formula; space group; theory; remark; result
Ge5Ga; Cmmm; ML-r²SCAN; -; compression modulus 66 GPa
β-(Al0.625Ga0.375)2O3/β-Ga2O3 interface, pseudomorphic on β-Al0.75In0.25GaO3(010); -; an ML model of a dielectric-dependent hybrid + SOC; this method failed a lab check; valence-band offset (β-Al1.25Ga0.75O3 minus β-Ga2O3) -0.07 eV
Y4Co7Si6; Im-3m, No. 229; ML-GGA-PBEsol; -; G 95 GPa
AlIn2GaAs4; P21/c; ML-r²SCAN; without LO-TO splitting; highest optical phonon frequency at Γ 354 cm^-1